Estimated by a model fitted to DFT

| Formula | Space group | System | Method | Result |
|---|---|---|---|---|
| ZrO2 | P21/c | vacancy-assisted Ca on Zr sites (with V_Zr) carrying total charge -6, monoclinic | ML-predicted HSE06 | activation energy for migration 2.31 eV |
| Si2N2O | Cmc21 | migration of interstitial niobium, orthorhombic, charge 0 | ML-predicted r2SCAN | long-range migration barrier 0.76 eV |
| SiC | - | O on the Si site paired with a Si vacancy, q = -1, 4H | ML-HSE06 | diffusion barrier 6.91 eV |
| Ge | Fd-3m | Ru_Ge-V_Ge pair in charge state -2, diamond-cubic | ML-estimated r2SCAN | migration barrier 1.32 eV |